Surrogate-model predictions

[surrogate hybrid DFT (HSE06)] anatase O2Ti, Li at the Ti position adjacent to Zr at the Ti position: Eb (Fermi level at the host's own trapped hole's level, positive means attraction) = 0.06 eV